Predictions of a model fitted to DFT for known or invented materials (not calculations)

With ML-r2SCAN+rVV10 with HSE06 band edges, we obtain for a P63/mmc Dy(0001) contact on Fm-3m SnS(100), coincidence cell 2 (remark: this method failed a lab check; 4f levels left out) a barrier height ΦBp of 0.24 eV. Calculations on a Pa-3 PdAs2(100) contact on Fd-3m Lu2Ti2O7(100) with ML-r2SCAN+rVV10 with HSE06 band edges (remark: this method failed a lab check) yield a barrier height ΦBp of 3.19 eV. With ML-r2SCAN+rVV10 with HSE06 band edges, we obtain for Pm-3m Sc3InN(100) on P4/nmm BaZrN2(001) (remark: this method failed a lab check) a barrier height ΦBp of 2.11 eV. Calculations on Fm-3m LaSb(100) on I-4 ZnGa2Se4(001) with ML-r2SCAN+rVV10 with HSE06 band edges (remark: this method failed a lab check) yield a barrier height ΦBp of 1.29 eV. With ML-r2SCAN+rVV10 with HSE06 band edges, we obtain for an I4/mmm HfH2(112) contact on I4/mmm SnF4(001) (remark: this method failed a lab check) a barrier height ΦBp of 5.46 eV. With ML-r2SCAN+rVV10 with HSE06 band edges, we obtain for a Fm-3m Ca(100) contact on Cmcm SnSe(010) (remark: this method failed a lab check) a barrier height ΦBp of 0.61 eV. Calculations on P-62m TaN(10-11) on R-3m KHoS2(10-14) with ML-r2SCAN+rVV10 with HSE06 band edges (remark: this method failed a lab check; 4f levels left out) yield a barrier height ΦBp of 2.40 eV. Calculations on a P6/mmm TaB2(0001) contact on I-42d CuAlSe2(101) with ML-r2SCAN+rVV10 with HSE06 band edges (remark: this method failed a lab check) yield a barrier height ΦBp of 1.30 eV. Calculations on a P63/mmc ZrNi3(10-11) contact on P42/mnm GeO2(110) with ML-r2SCAN+rVV10 with HSE06 band edges (remark: this method failed a lab check) yield a barrier height ΦBp of 3.45 eV. With ML-r2SCAN+rVV10 with HSE06 band edges, we obtain for P42/mnm V8N(100) on Pnma Rb2ZnCl4(001) (remark: this method failed a lab check) a barrier height ΦBp of 5.10 eV. Calculations on a Fm-3m Rh(111) contact on I4/mmm Ca4P2O(001) with ML-r2SCAN+rVV10 with HSE06 band edges (remark: this method failed a lab check) yield a barrier height ΦBp of 1.66 eV. With ML-r2SCAN+rVV10 with HSE06 band edges, we obtain for a P63/mmc AuSn(10-11) contact on I41/amd YVO4(100) (remark: this method failed a lab check) a barrier height ΦBp of 4.02 eV.